- InxGa1−xSb (x = 0.1875)/In0.9375Al0.0625As0.5Sb0.5 heterostructure on a (110) ZnTe substrate: ML-HSE06 with spin–orbit coupling (remark: this method failed a lab check) Ec(In0.9375Al0.0625As0.5Sb0.5) - Ec(In0.1875Ga0.8125Sb) -0.5 eV
- AlxGa1−xP (x = 0.9375)/AlAs heterostructure on a (001) InP substrate: ML-HSE06 with spin–orbit coupling (remark: this method failed a lab check) Ec(AlAs) - Ec(Al0.9375Ga0.0625P) 0.4 eV
- HgxZn1−xS (x = 0.5625)/InP heterostructure on a (001) GaAs substrate: ML-HSE06 with spin–orbit coupling (remark: this method failed a lab check) Ec(InP) - Ec(Hg0.5625Zn0.4375S) 0.6 eV
- In0.125Al0.375Ga0.5N/Mg0.0625Cd0.125Zn0.8125O on GaN(10−10): ML-HSE06 with spin–orbit coupling (remark: this method failed a lab check) Ec(Mg0.0625Cd0.125Zn0.8125O) - Ec(In0.125Al0.375Ga0.5N) -0.6 eV
- Si1−xGex (x = 0.21875)/Si0.6875Ge0.1875Sn0.125 heterostructure on a (001) Si0.6875Ge0.3125 substrate: ML-HSE06 with spin–orbit coupling (remark: this method failed a lab check) Ec(Si0.6875Ge0.1875Sn0.125) - Ec(Si0.78125Ge0.21875) 0.1 eV
- Si/GaAs1−xPx (x = 0.6875) heterostructure on a (001) InP substrate: ML-HSE06 with spin–orbit coupling (remark: this method failed a lab check) Ec(GaAs0.3125P0.6875) - Ec(Si) 0.6 eV
- GaSb/MgS1−xTex (x = 0.5625) heterostructure on a (001) ZnTe substrate: ML-HSE06 with spin–orbit coupling (remark: this method failed a lab check) Ec(MgS0.4375Te0.5625) - Ec(GaSb) 0.5 eV
- Si0.46875Ge0.53125/AlAs0.25P0.75 on Si(110): ML-HSE06 with spin–orbit coupling (remark: this method failed a lab check) Ec(AlAs0.25P0.75) - Ec(Si0.46875Ge0.53125) -0.2 eV
- GaAs1−xSbx (x = 0.5625)/In0.125Ga0.875As0.375Sb0.625 heterostructure on a (110) Ge substrate: ML-HSE06 with spin–orbit coupling (remark: this method failed a lab check) Ec(In0.125Ga0.875As0.375Sb0.625) - Ec(GaAs0.4375Sb0.5625) -0.1 eV
- GaSb/Zn0.6875Mg0.3125S on GaAs0.0625Sb0.9375(001): ML-HSE06 with spin–orbit coupling (remark: this method failed a lab check) Ec(Zn0.6875Mg0.3125S) - Ec(GaSb) -0.2 eV
- InxGa1−xAs (x = 0.0625)/InxAl1−xAs (x = 0.0625) heterostructure on a (110) InP substrate: ML-HSE06 with spin–orbit coupling (remark: this method failed a lab check) Ec(In0.0625Al0.9375As) - Ec(In0.0625Ga0.9375As) 0.8 eV
- Zn0.4375Mg0.5625S/Hg0.125Zn0.875Se on GaAs(001): ML-HSE06 with spin–orbit coupling (remark: this method failed a lab check) Ec(Hg0.125Zn0.875Se) - Ec(Zn0.4375Mg0.5625S) -0.7 eV
- In0.375Ga0.625As0.8125Sb0.1875/In0.875Ga0.125As0.9375P0.0625 heterostructure on a (001) InP substrate: ML-HSE06 with spin–orbit coupling (remark: this method failed a lab check) Ec(In0.875Ga0.125As0.9375P0.0625) - Ec(In0.375Ga0.625As0.8125Sb0.1875) -0.2 eV
- Si0.25Ge0.75/Si0.71875Ge0.1875Sn0.09375 on Ge(110): ML-HSE06 with spin–orbit coupling (remark: this method failed a lab check) Ec(Si0.71875Ge0.1875Sn0.09375) - Ec(Si0.25Ge0.75) -0.2 eV
- Hg0.3125Zn0.6875S0.1875Se0.8125/GaAs1−xSbx (x = 0.3125) heterostructure on a (001) In0.375Al0.625As substrate: ML-HSE06 with spin–orbit coupling (remark: this method failed a lab check) Ec(GaAs0.6875Sb0.3125) - Ec(Hg0.3125Zn0.6875S0.1875Se0.8125) 0.4 eV
- InxGa1−xAs (x = 0.1875)/Al0.25Ga0.75As0.5625Sb0.4375 heterostructure on a (110) GaP0.5625Sb0.4375 substrate: ML-HSE06 with spin–orbit coupling (remark: this method failed a lab check) Ec(Al0.25Ga0.75As0.5625Sb0.4375) - Ec(In0.1875Ga0.8125As) 0.5 eV
- In0.125Ga0.875As0.6875P0.3125/In0.1875Al0.8125As0.625P0.375 heterostructure on a (110) Zn0.4375Mg0.5625S substrate: ML-HSE06 with spin–orbit coupling (remark: this method failed a lab check) Ec(In0.1875Al0.8125As0.625P0.375) - Ec(In0.125Ga0.875As0.6875P0.3125) -0.3 eV
- Al0.5Ga0.5As0.75Sb0.25/In0.0625Al0.9375As0.0625Sb0.9375 heterostructure on a (001) GaSb substrate: ML-HSE06 with spin–orbit coupling (remark: this method failed a lab check) Ec(In0.0625Al0.9375As0.0625Sb0.9375) - Ec(Al0.5Ga0.5As0.75Sb0.25) 0.6 eV
- GaAs1−xSbx (x = 0.75)/MgSe1−xTex (x = 0.125) heterostructure on a (001) In0.5Al0.5As substrate: ML-HSE06 with spin–orbit coupling (remark: this method failed a lab check) Ec(MgSe0.875Te0.125) - Ec(GaAs0.25Sb0.75) 0.3 eV
- In0.1875Al0.75Ga0.0625Sb/InxGa1−xAs (x = 0.75) heterostructure on a (001) InAs substrate: ML-HSE06 with spin–orbit coupling (remark: this method failed a lab check) Ec(In0.75Ga0.25As) - Ec(In0.1875Al0.75Ga0.0625Sb) -1.3 eV
- In0.5625Al0.3125Ga0.125As/AlxGa1−xSb (x = 0.125) heterostructure on a (110) InAs substrate: ML-HSE06 with spin–orbit coupling (remark: this method failed a lab check) Ec(Al0.125Ga0.875Sb) - Ec(In0.5625Al0.3125Ga0.125As) 0.8 eV
- Si1−xSnx (x = 0.125)/HgxZn1−xS (x = 0.3125) heterostructure on a (001) Si substrate: ML-HSE06 with spin–orbit coupling (remark: this method failed a lab check) Ec(Hg0.3125Zn0.6875S) - Ec(Si0.875Sn0.125) -0.1 eV
- InxGa1−xAs (x = 0.3125)/Hg0.375Zn0.625S0.6875Se0.3125 heterostructure on a (001) GaP substrate: ML-HSE06 with spin–orbit coupling (remark: this method failed a lab check) Ec(Hg0.375Zn0.625S0.6875Se0.3125) - Ec(In0.3125Ga0.6875As) -0.4 eV
- In0.3125Ga0.6875As/GaAs0.9375Sb0.0625 on InP(001): ML-HSE06 with spin–orbit coupling (remark: this method failed a lab check) Ec(GaAs0.9375Sb0.0625) - Ec(In0.3125Ga0.6875As) 0.1 eV
- In0.8125Ga0.1875P/In0.8125Ga0.1875As0.0625P0.9375 on GaP(110): ML-HSE06 with spin–orbit coupling (remark: this method failed a lab check) Ec(In0.8125Ga0.1875As0.0625P0.9375) - Ec(In0.8125Ga0.1875P) 0.0 eV
- GaP0.1875Sb0.8125/In0.375Al0.4375Ga0.1875As on GaP(110): ML-HSE06 with spin–orbit coupling (remark: this method failed a lab check) Ec(In0.375Al0.4375Ga0.1875As) - Ec(GaP0.1875Sb0.8125) 0.1 eV
- CdSe/Hg0.125Zn0.375Cd0.5Te heterostructure on a (001) Zn0.375Cd0.625Te substrate: ML-HSE06 with spin–orbit coupling (remark: this method failed a lab check) Ec(Hg0.125Zn0.375Cd0.5Te) - Ec(CdSe) 0.7 eV
- Si1−xGex (x = 0.59375)/Ge1−xSnx (x = 0.03125) heterostructure on a (110) GaAs substrate: ML-HSE06 with spin–orbit coupling (remark: this method failed a lab check) Ec(Ge0.96875Sn0.03125) - Ec(Si0.40625Ge0.59375) 0.0 eV
- AlxGa1−xAs (x = 0.0625)/AlxGa1−xAs (x = 0.5) heterostructure on a (001) InP substrate: ML-HSE06 with spin–orbit coupling (remark: this method failed a lab check) Ec(Al0.5Ga0.5As) - Ec(Al0.0625Ga0.9375As) 0.4 eV
- InxGa1−xAs (x = 0.625)/InxGa1−xAs (x = 0.3125) heterostructure on a (110) InP substrate: ML-HSE06 with spin–orbit coupling (remark: this method failed a lab check) Ec(In0.3125Ga0.6875As) - Ec(In0.625Ga0.375As) 0.0 eV
- GaSb/Al0.5Ga0.5As0.375Sb0.625 on InP(001): ML-HSE06 with spin–orbit coupling (remark: this method failed a lab check) Ec(Al0.5Ga0.5As0.375Sb0.625) - Ec(GaSb) 0.1 eV
- InAs1−xPx (x = 0.375)/HgxMg1−xSe (x = 0.0625) heterostructure on a (110) InP substrate: ML-HSE06 with spin–orbit coupling (remark: this method failed a lab check) Ec(Hg0.0625Mg0.9375Se) - Ec(InAs0.625P0.375) 0.7 eV